According to ML-r2SCAN+rVV10, a Lu$_2$O$_3$(100)/ZnAl$_2$S$_4$(100) junction (remark: this method failed a lab check) has a work per unit area to separate the interface into two free surfaces of 1.96 J m-2.

At the ML-r2SCAN+rVV10 level, a Si(111)/RbNdO$_2$(0001) junction (remark: this method failed a lab check) shows a work per unit area to separate the interface into two free surfaces of 0.43 J m-2.

At the ML-r2SCAN+rVV10 level, P4/mbm YB4(110) on Fd-3m Ge(100) (remark: this method failed a lab check) shows a work per unit area to separate the interface into two free surfaces of 2.53 J m-2.

According to ML-r2SCAN+rVV10, a 1T'-MoTe$_2$(001)/Sb$_2$Te$_3$(0001) junction (remark: this method failed a lab check) has a work per unit area to separate the interface into two free surfaces of 0.29 J m-2.

At the ML-r2SCAN+rVV10 level, a Ta$_2$GaC(0001)/WC(10$\bar{1}$1) junction, coincidence cell 4 (remark: this method failed a lab check) shows a work per unit area to separate the interface into two free surfaces of 5.54 J m-2.

At the ML-r2SCAN+rVV10 level, a LaPd$_3$(100)/ZnAl$_2$S$_4$(100) junction (remark: this method failed a lab check) shows a work per unit area to separate the interface into two free surfaces of 1.98 J m-2.

At the ML-r2SCAN+rVV10 level, Fm-3m ScSe(100) on P21/c MoO2(010) (remark: this method failed a lab check) shows a work per unit area to separate the interface into two free surfaces of 1.97 J m-2.

According to ML-r2SCAN+rVV10, a LaOBr(001)/KNdTe$_2$(0001) junction, coincidence cell 2 (remark: this method failed a lab check) has a work per unit area to separate the interface into two free surfaces of 0.14 J m-2.

According to ML-r2SCAN+rVV10, a SiGe(110)/Ge$_2$Sb$_2$Te$_5$(0001) junction (remark: this method failed a lab check) has a work per unit area to separate the interface into two free surfaces of 0.59 J m-2.

At the ML-r2SCAN+rVV10 level, a monoclinic BiVO$_4$(010)/Sb$_2$Te(0001) junction (remark: this method failed a lab check) shows a work per unit area to separate the interface into two free surfaces of 0.37 J m-2.

At the ML-r2SCAN+rVV10 level, a ZrOS(110)/SrBiO$_3$(010) junction (remark: this method failed a lab check) shows a work per unit area to separate the interface into two free surfaces of 1.87 J m-2.

According to ML-r2SCAN+rVV10, a Ca$_2$Ta$_2$O$_7$(100)/TaB$_2$(10$\bar{1}$1) junction (remark: this method failed a lab check) has a work per unit area to separate the interface into two free surfaces of 1.36 J m-2.

According to ML-r2SCAN+rVV10, a HfSe$_3$(001)/PdAs$_2$(111) junction (remark: this method failed a lab check) has a work per unit area to separate the interface into two free surfaces of 0.86 J m-2.

According to ML-r2SCAN+rVV10, Fd-3m LaRu2(100) on C2/m NbAs2(20-1) (remark: this method failed a lab check) has a work per unit area to separate the interface into two free surfaces of 3.14 J m-2.

At the ML-r2SCAN+rVV10 level, a PtCoO$_2$(0001)/CuAu$_3$(111) junction (remark: this method failed a lab check) shows a work per unit area to separate the interface into two free surfaces of 4.39 J m-2.

At the ML-r2SCAN+rVV10 level, a Ca(111)/SrTiO$_3$(100) junction (remark: this method failed a lab check) shows a work per unit area to separate the interface into two free surfaces of 2.51 J m-2.